Estimates for ideal, clean interfaces

Fm-3m CdF2(111) with a P63/mcm Ta5N6(0001) overlayer; surrogate r2SCAN+rVV10 (remark: this method failed a lab check: work of separation); ideal work of separation 2.55 J m⁻²
F-43m Li2AgSb(100) with a Pnma Ca2Ge(100) overlayer; surrogate r2SCAN+rVV10; ideal work of separation 1.39 J m⁻²
P63/mmc MoTe2(0001) with a Cmcm Al2TiO5(010) overlayer; surrogate r2SCAN+rVV10; ideal work of separation 0.36 J m⁻²
Fddd TiSi2(010) with a Pm-3m TiRe(111) overlayer; surrogate r2SCAN+rVV10; ideal work of separation 5.13 J m⁻²
I-42m Cu2HgGeS4(001) on Pnnm FeP2(101); surrogate r2SCAN+rVV10; ideal work of separation 1.11 J m⁻²
C2/c Ta6S(10-1) on P4/mmm CoPt(100); surrogate r2SCAN+rVV10; ideal work of separation 4.56 J m⁻²
Pm-3m Sc3InN(100) on Fm-3m NbC(100); surrogate r2SCAN+rVV10; ideal work of separation 3.79 J m⁻²
Pm-3m SrTl(110) with a Fm-3m NiSi2(111) overlayer; surrogate r2SCAN+rVV10; ideal work of separation 1.85 J m⁻²